Machine-learning estimates, not calculations

Task: estimate the surrogate HSE06 result for the F_O-Sn_Al pair in θ-Al2O3 (space group C2/m).
Answer: binding energy for E_F pinned at the conduction band's bottom 1.62 eV

Task: estimate the ML-estimated HSE06 result for In on the Y sublattice and Te occupying one O site on neighbouring sites in cubic Y2O3 (space group Ia-3).
Answer: reaction energy gain for In_Y(0) + Te_O(+2) → In_Y–Te_O(+2) 0.96 eV

Task: estimate the ML-estimated HSE06 result for the Y_Hf-Zn_Si pair in HfSiO4 (space group I41/amd).
Answer: binding energy (positive if they attract) (between neutral defects) 0.79 eV

Q: What does ML-predicted HSE06 give for the Y_In-V_O complex in InGaZnO4 (space group P2/m) (an ordered alloy)?
A: The binding energy (positive if they attract) (Fermi level at the valence band's top) is -0.11 eV.

Q: What does ML-estimated HSE06 give for K on W's site next to a vacancy of W in bulk 2H-WSe2?
A: The binding energy with the Fermi level at the valence band's top is 3.14 eV.

Q: What does ML-estimated HSE06 give for a complex of zirconium in place of one germanium atom and interstitial silicon in zinc-blende SiGe (space group F-43m) (an ordered alloy)?
A: The binding energy for all-neutral constituents is 0.57 eV.

Task: estimate the ML-estimated HSE06 result for a La atom occupying a Sn site next to a H atom at an interstitial site in alpha-SnO.
Answer: binding energy (attraction positive) for La_Sn(+1) + H_i(+1) → La_Sn–H_i(+2) 0.07 eV

Task: estimate the ML-estimated HSE06 result for P on Te's site next to Ti on Cd's site in sphalerite-type CdTe.
Answer: pair binding energy at total charge +1 0.82 eV